Properties predicted by machine learning (not calculations)

TiSi₂ (001) (Fddd) deposited on cubic SrS (100) by ML-r2SCAN+rVV10 (remark: this method failed a lab check) -> work of separation 0.8 J/m²
Ta₄Si₃ (Fmmm) by ML-DFT (r2SCAN) -> mean linear thermal expansion at 300 K 6 ppm/K
Cs₃Y₂NpTe₆ (C2/m) by ML-r2SCAN+rVV10 -> formation energy -1.6 eV/atom
MnBC₅O₅Cl₂ (Fdd2) by ML-r2SCAN+U -> mean electron effective mass 9 m_e
CrB-type NiB (111) deposited on cubic ZnSe (110) by ML-r2SCAN+rVV10 (remark: this method failed a lab check) -> work of separation 0.9 J/m²
Li2ZnCl4 (I-42m) by ML-r2SCAN+rVV10 -> hole mass 2.9 m_e
NH₄Ni(HCO₂)I₂ (C2/c) by ML-r2SCAN+U+rVV10 -> mean electron effective mass 10 m_e
Hf₂NiAl (Imm2), (010) slab by ML-DFT (r2SCAN) -> work function 4.2 eV
Y₀.₆Sc₀.₄O₁.₂₉N₀.₁₄/1L WS₂ by ML-r2SCAN with hybrid band edges (remark: a learned potential made the glass; this method failed a lab check) -> electron barrier 2.9 eV
MgNb₂Ru₃ (P-3m1) by ML-DFT (r2SCAN) -> formation energy -0.4 eV/atom
α-Ga₂O₃ (0001) contacted by ScZn by ML-DFT (r2SCAN) -> interface energy -4.8 J/m²
bilayer AgIO₃ by ML-r2SCAN+rVV10 (remark: this method failed a lab check) -> work of separation 0.74 J/m²
BaGaGe (P6₃/mmc) by ML-DFT (r2SCAN) -> bulk modulus 47 GPa
tetragonal InGaAs₂ (001) [zincblende (100)] with a rhombohedral Bi₃Se₄ (0001) overlayer by ML-r2SCAN+rVV10 with HSE06 band edges (remark: this method failed a lab check) -> electron barrier 0.5 eV
Sc₄O₅F₂ (P2₁), (10-1) slab by ML-DFT (r2SCAN) -> ionization energy 6.4 eV
Tm2O2(O2) (Fmmm) by ML-DFT (r2SCAN) -> formation energy -3.2 eV/atom
scheelite-type SrZnF₄ (101) deposited on cubic Y₂O₃ (110) by ML-r2SCAN+rVV10 (remark: this method failed a lab check) -> work of separation 2.0 J/m²
MgSiAlOx glass (Mg:Si:Al = 59:22:19) by an ML model of a learned potential -> density 2.8 g/cm³
CaAu₂SnPd₄ (P2/m) by ML-hybrid DFT (HSE06) -> estimated band gap 0.0 eV
Mo₃Ag₂In (P-3m1) by ML-DFT (r2SCAN) -> estimated band gap 0.0 eV
Ti₃AgN (Pm-3m), neutral N vacancy, N-rich by ML-DFT (r2SCAN) -> formation energy 5.0 eV
film of orthorhombic Al₄CO₄ (010) on kesterite Cu₂ZnGeTe₄ (001) by ML-r2SCAN+rVV10 with HSE06 band edges -> valence offset (film less substrate) -3.0 eV
GaScAs2 (R3m), Sc vacancy, in the growth that favours it most by ML-r2SCAN with HSE06 band edges (remark: further charges may be stable) -> formation energy with Fermi level in mid gap 1.8 eV
1L MoSi₂N₄/Ti₂CCl₂ interface by ML-r2SCAN+rVV10 -> unrelaxed work of separation 0.3 J/m²